# Learned estimates of DFT results for known or invented materials (not calculations)

Within ML-r2SCAN+rVV10, amorphous SiAlCaON (21.9 at.% Si, 12.9 at.% Al, 8.2 at.% Ca, 28.5 at.% O and 28.5 at.% N) (remark: a learned potential made the glass) is found to have a mean coordination of the cations of 4.48. amorphous Ga53In47 oxide was studied in ML-r2SCAN+rVV10 (remark: a learned potential made the glass), where its mean coordination of the cations equals 5.08. amorphous Nb67Hf16Ti9Zr8 oxide was studied in ML-r2SCAN+rVV10 (remark: a learned potential made the glass), where its mean coordination of the cations equals 5.80. amorphous boron hafnium aluminum oxide (Hf/(B+Hf+Al) = 0.27, Al/(B+Hf+Al) = 0.26) was studied in ML-r2SCAN+rVV10 (remark: a learned potential made the glass), where its mean coordination of the cations equals 4.41.